# A fitted model's guesses for real and hypothetical materials

Formula	Space group	System	Functional	Remark	E_CBM - E(+1/0) [eV]
PbO	Fm-3m	I substitutional on O	ML-HSE	further charges may be stable	0.00
Co3InSnS2	R-3m	I substitutional on S	ML-r2SCAN with HSE06 band edges	further charges may be stable	0.06
ordered InAs0.5P0.5	R3m	interstitial H	ML-HSE	further charges may be stable	0.00
PbTi2O6	C2/m	N on O's site	ML-HSE	further charges may be stable	0.65